Machine-learning estimates, not calculations

Migration of the Bi_C–Va_C pair in SiC (F-43m) (3C, -1 charge state) was studied in surrogate hybrid DFT (HSE06), where its migration barrier equals 5.42 eV. Within surrogate hybrid DFT (HSE06), Br on O's site next to N on O's site in HfO2 (Pca21) (remark: shallow levels aren't counted) is found to have a (+2/0) defect level above the top of the valence band of 1.93 eV. Li on Mg's site next to Mn on Mg's site in MgO (Fm-3m) was studied in ML-estimated hybrid DFT (HSE06), where its complex binding energy (neutral defects, > 0 is attractive) equals 2.58 eV. The molybdenum–sulfur complex (Mo_Be–S_O) in wurtzite BeO was studied in ML-hybrid DFT (HSE06), where its complex binding energy (Fermi energy at the conduction band edge, > 0 is attractive) equals 0.71 eV. Within ML-predicted hybrid DFT (HSE06), Be on Ge's site next to P on O's site in alpha-quartz GeO2 (P3121) is found to have a complex binding energy (Be_Ge⁻² + P_O⁰ → (Be_Ge–P_O)⁻², > 0 is attractive) of 0.88 eV. Within ML-estimated hybrid DFT (HSE06), the carbon–hydrogen complex (C_P–H_i) in zinc blende GaP is found to have a complex binding energy (C_P⁻¹ + H_i⁺¹ → (C_P–H_i)⁰, > 0 is attractive) of 1.5 eV. The iron–hafnium complex (Fe_Ga–Hf_Ga) in wurtzite GaN was studied in estimated hybrid DFT (HSE06) (remark: shallow levels aren't counted), where its (+1/0) defect level above the top of the valence band equals 2.14 eV. Within ML-estimated hybrid DFT (HSE06), S on Te's site next to Sc on Zn's site in ZnTe (F-43m) (remark: shallow levels aren't counted) is found to have a (+1/-1) defect level above the top of the valence band of 1.92 eV. Ge on Al's site next to a vacancy of Al in zinc-blende AlAs (F-43m) was studied in ML-hybrid DFT (HSE06), where its complex binding energy (Ge_Al⁺¹ + Va_Al⁻² → (Ge_Al–Va_Al)⁻¹, > 0 is attractive) equals 0.82 eV. Within surrogate hybrid DFT (HSE06), the sodium–hydrogen complex (Na_Hf–H_i) in hafnon (HfSiO4) is found to have a complex binding energy (Fermi energy at mid-gap, > 0 is attractive) of 1.93 eV. Within estimated hybrid DFT (HSE06), As on N's site next to Ge on Al's site in wurtzite AlN (P63mc) (remark: shallow levels aren't counted) is found to have a (+1/-1) defect level above the top of the valence band of 4.53 eV. Cl migration by the vacancy mechanism in In2O3 (Ia-3) (bixbyite, on O's site, paired with a vacancy of O, charge +1) was studied in ML-predicted DFT (r2SCAN), where its migration barrier equals 2.49 eV.